Machine-learning estimates for materials that may not exist (not first-principles results).

Formula & Theory & Remark & Average bond length [Å] \\
\hline
amorphous Fe72Co16P12 (at.%) & ML-DFT (r2SCAN) & a learned potential made the glass & 2.57 \\